# Values estimated by a neural network (not simulated directly)

formula, space group, system, functional, remark, result
amorphous Zn36Sn34Ga27In3 oxide, -, -, ML-r2SCAN+rVV10, a learned potential made the glass, formation energy -1.77 eV/atom
LiCu3HfSe4, P-43m, Nb on Hf's site, ML-r2SCAN+rVV10 with HSE06 band edges, further charges may be stable, transition level above valence band (+1/0) 1.42 eV
CrOHCl, P2_12_12_1, -, ML-r2SCAN+U, -, hole mass 15.2 m_e
Ga10PtBa3O20, C2/m, "neutral vacant barium site, Ba-rich conditions", ML-r²SCAN, -, formation energy 9.32 eV
(221)-oriented Sc20SiNi3Rh16 surface, P4_2/mnm, -, ML-r²SCAN, -, surface energy 1.79 J/m2
"a-HfO2/Pd3Cu interface, interfacial oxygen 7 nm⁻²", -, -, ML-r²SCAN, a learned potential made the glass; this method failed a lab check, effective work function 6.10 eV
Pnma CaTiO3(001) on Pm-3m CsPbCl3(110), -, -, ML-r2SCAN+rVV10 with HSE06 band edges, -, valence offset (film less substrate) -2.29 eV
InAs covered by a-Hf0.8Y0.2O1.38N0.35, -, -, ML-r2SCAN with hybrid band edges, a learned potential made the glass; this method failed a lab check, electron barrier 2.93 eV